Machine-learning estimates, not calculations

Q: What does ML-estimated hybrid DFT (HSE06) give for a F(N)-Sn(Ga) pair in hexagonal gallium(III) nitride (remark: shallow levels aren't counted)?
A: The transition level above valence band (+3/+1) is 1.44 eV.

Q: What does estimated hybrid DFT (HSE06) give for a B(Hf)-Y(Hf) pair in monoclinic hafnium dioxide (space group P21/c, no. 14) (remark: shallow levels aren't counted)?
A: The transition level above valence band (-2/-3) is 5.57 eV.

Task: estimate the estimated hybrid DFT (HSE06) result for a Co(i)-H(i) pair in θ-aluminium oxide (remark: shallow levels aren't counted).
Answer: transition level above valence band (+3/+2) 1.7 eV